AlZn₄Si₂BiO₁₁ in No. 14 | ML-HSE06 | optical permittivity ε_opt: 3.28
ZnBeTe2 in Pca21 | ML-r2SCAN | ε∞ (r2SCAN): 7.34
In₂Al₃Rb₂K₃Te₆S₄ in No. 8 | ML-r2SCAN and r2SCAN+rVV10 | optical permittivity ε_opt: 4.73
scandium indium gallium oxide (Sc₂In₁₅Ga₃O₃₀) in No. 148 | ML-r2SCAN | optical permittivity ε_opt: 4.31
copper nickel oxide (CuNi₃O₄) in No. 65 | ML-HSE06 | optical permittivity ε_opt: 5.26
Ca2YAlAu2O8 in P212121 | ML-HSE06 | optical permittivity ε_opt: 4.26
Al2MoWAu2O12 in R3 | ML-r2SCAN | ε∞ (r2SCAN): 4.74
cadmium hafnate in No. 161 | ML-HSE06 | optical permittivity ε_opt: 4.31